Surrogate-model predictions

## orthorhombic Ir$_2$Si(010)/bcc Mo(110) interface
surrogate r2SCAN+rVV10 results
ideal work of separation: 5.85 J m⁻²

## tetragonal Mn$_2$Au(110)/bcc V(111) interface
surrogate r2SCAN+rVV10 results
ideal work of separation: 3.65 J m⁻²

## Pm-3m Ba3SnO(111) on P63/mmc Be(0001)
surrogate r2SCAN+rVV10 results
ideal work of separation: 1.78 J m⁻²

## I4/mcm Ta2B(001) on I-42m Cu2ZnSiTe4(001)
surrogate r2SCAN+rVV10 results
remark: this method failed a lab check: work of separation
ideal work of separation: 2.99 J m⁻²

## tetragonal Cr$_5$B$_3$(001)/cubic ZrRu(110) interface
surrogate r2SCAN+rVV10 results
ideal work of separation: 4.92 J m⁻²

## C15 YPt$_2$(110)/cubic Xe(111) interface
surrogate r2SCAN+rVV10 results
remark: this method failed a lab check: work of separation
ideal work of separation: 0.29 J m⁻²

## rhombohedral Ba$_2$NF(01$\bar{1}$2)/cubic Cs$_2$TeBr$_6$(111) interface
surrogate r2SCAN+rVV10 results
ideal work of separation: 0.44 J m⁻²

## orthorhombic YSi(111)/cubic ScPd$_3$(100) interface
surrogate r2SCAN+rVV10 results
ideal work of separation: 3.27 J m⁻²